Approximate values from a learned model for known or invented materials.

compound & functional & remark & valence band lineup (first layer measured from the second layer) [eV] \\
\hline
BaSn0.75Ge0.25O3/CaZrO3 on KTa0.75Sb0.25O3(001) & an ML model of a dielectric-dependent hybrid with spin–orbit coupling & this method failed a lab check & -0.01 \\
PbZrO3/LaGaxSc1−xO3 (x = 0.25) heterojunction, (001) orientation, at the in-plane lattice constant of LaGa0.25Sc0.75O3 & an ML model of a dielectric-dependent hybrid with spin–orbit coupling & this method failed a lab check & 0.85 \\
KxAg1−xNbO3 (x = 0.5)/CaTiO3 heterojunction, (001) orientation, at the in-plane lattice constant of Na0.5Ag0.5SbO3 & an ML model of a dielectric-dependent hybrid with spin–orbit coupling & this method failed a lab check & 0.52 \\
KTaO3/LaLuO3 heterojunction, (001) orientation, at the in-plane lattice constant of PbSnO3 & an ML model of a dielectric-dependent hybrid with spin–orbit coupling & this method failed a lab check & -0.27 \\
β-(InxGa1−x)2O3 (x = 0.125)/β-Al0.75In0.5Ga0.75O3 heterojunction, (010) orientation, at the in-plane lattice constant of β-Al0.5Ga1.5O3 & an ML model of a dielectric-dependent hybrid with spin–orbit coupling & this method failed a lab check & -0.09 \\
BaTiO3/NaSbO3 heterojunction, (001) orientation, at the in-plane lattice constant of BaSnO3 & an ML model of a dielectric-dependent hybrid with spin–orbit coupling & this method failed a lab check & 0.64 \\
PbSnO3/LaAlxSc1−xO3 (x = 0.5) heterojunction, (001) orientation, at the in-plane lattice constant of KNbO3 & an ML model of a dielectric-dependent hybrid with spin–orbit coupling & this method failed a lab check & 0.53 \\
KTaO3/NaNbO3 heterojunction, (001) orientation, at the in-plane lattice constant of SrGeO3 & an ML model of a dielectric-dependent hybrid with spin–orbit coupling & this method failed a lab check & -0.02 \\
BiAl0.75Sc0.25O3/KTa0.25Nb0.75O3 on NdScO3(001) & an ML model of a dielectric-dependent hybrid with spin–orbit coupling & this method failed a lab check & 0.43 \\
SrSnxTi1−xO3 (x = 0.75)/NaSbO3 heterojunction, (001) orientation, at the in-plane lattice constant of SrTiO3 & an ML model of a dielectric-dependent hybrid with spin–orbit coupling & this method failed a lab check & 0.39 \\
SrTiO3/SrSnO3 heterojunction, (001) orientation, at the in-plane lattice constant of KTaO3 & an ML model of a dielectric-dependent hybrid with spin–orbit coupling & this method failed a lab check & 1.02 \\
Ba0.5Pb0.5HfO3/Y0.5Bi0.5ScO3 on TbScO3(001) & an ML model of a dielectric-dependent hybrid with spin–orbit coupling & this method failed a lab check & -0.43 \\
KTaO3/YxBi1−xScO3 (x = 0.5) heterojunction, (001) orientation, at the in-plane lattice constant of BaHf0.25Ti0.75O3 & an ML model of a dielectric-dependent hybrid with spin–orbit coupling & this method failed a lab check & -0.84 \\
LaLuO3/KNbO3 heterojunction, (001) orientation, at the in-plane lattice constant of Ba0.5Pb0.5TiO3 & an ML model of a dielectric-dependent hybrid with spin–orbit coupling & this method failed a lab check & 0.38 \\
β-(InxGa1−x)2O3 (x = 0.125)/β-(AlxGa1−x)2O3 (x = 0.75) heterojunction, (001) orientation, at the in-plane lattice constant of β-Ga2O3 & an ML model of a dielectric-dependent hybrid with spin–orbit coupling & this method failed a lab check & 0.28 \\
LaAlxIn1−xO3 (x = 0.25)/KTaO3 heterojunction, (001) orientation, at the in-plane lattice constant of GdScO3 & an ML model of a dielectric-dependent hybrid with spin–orbit coupling & this method failed a lab check & 0.35 \\
β-Al0.75In0.25GaO3/β-YIn0.25Ga0.75O3 on β-Al1.25In0.25Ga0.5O3(010) & an ML model of a dielectric-dependent hybrid with spin–orbit coupling & this method failed a lab check & 0.00 \\
β-(AlxGa1−x)2O3 (x = 0.375)/β-Al1.5In0.25Ga0.25O3 heterojunction, (010) orientation, at the in-plane lattice constant of β-Al0.25Ga1.75O3 & an ML model of a dielectric-dependent hybrid with spin–orbit coupling & this method failed a lab check & 0.22 \\
PbTiO3/Ca0.5Pb0.5Hf0.5Ti0.5O3 heterojunction, (001) orientation, at the in-plane lattice constant of PbSnO3 & an ML model of a dielectric-dependent hybrid with spin–orbit coupling & this method failed a lab check & 0.03 \\
β-Al0.75In0.25GaO3/β-Al0.75Ga1.25O3 on β-Al1.5In0.25Ga0.25O3(001) & an ML model of a dielectric-dependent hybrid with spin–orbit coupling & this method failed a lab check & 0.06 \\
LaScO3/KxNa1−xNbO3 (x = 0.5) heterojunction, (001) orientation, at the in-plane lattice constant of SrTiO3 & an ML model of a dielectric-dependent hybrid with spin–orbit coupling & this method failed a lab check & 0.07 \\
β-Al1.25In0.5Ga0.25O3/β-Al0.25In0.25Ga1.5O3 on β-Al0.25Ga1.75O3(−201) & an ML model of a dielectric-dependent hybrid with spin–orbit coupling & this method failed a lab check & -0.02 \\
Ba0.5Ca0.5Hf0.25Sn0.75O3/YScO3 heterojunction, (001) orientation, at the in-plane lattice constant of SrTiO3 & an ML model of a dielectric-dependent hybrid with spin–orbit coupling & this method failed a lab check & -0.85 \\
PbTiO3/SrZr0.25Ge0.75O3 on La0.5Y0.5Al0.5Lu0.5O3(001) & an ML model of a dielectric-dependent hybrid with spin–orbit coupling & this method failed a lab check & 1.27 \\